trigonal TiPtO4 in P-3m1, #164, (11-20) surface by ML-r2SCAN+rVV10 => E_surf 1.63 J/m^2
amorphous Al47Ba19Hf20Si14 oxynitride with 48% N by ML-r2SCAN with HSE06's shift (remark: a learned potential made the glass; this method failed a lab check) => estimated optical band gap Eg from the Tauc plot 3.84 eV
orthorhombic InAlTi3N6 in Aem2, #39, aluminum vacancy diffusion, ion charge: 3, path: the easiest by ML-HSE06 on a learned potential's paths => migration barrier 2.20 eV
a-Hf0.68Zr0.19Sc0.13O1.935 by ML-DFT (r2SCAN) (remark: a learned potential made the glass) => static dielectric constant 20.4
CsNdTeSe in R3m, (11-26) surface by ML-DFT (r2SCAN) => r²SCAN adsorption energy of F -0.61 eV
monoclinic RuSb4 in P21/c, #14 by ML-DFT (r2SCAN) (remark: without LO-TO splitting) => top zone-centre optical mode 224 cm-1
cubic Ga26LaAs27 in F-43m, #216, Cu_i by an ML model of the study of a defect (r2SCAN, against HSE06's band edges) (remark: further charges may be stable) => ΔHf of the defect at EF = E_VBM + Eg/2 in its most favorable growth limit 1.17 eV
MgIn2S4(100) [Fd-3m] on La2TiO5(100) [Pnma] by ML-r2SCAN+rVV10 with HSE06 band edges => VBM of the film relative to the substrate 0.92 eV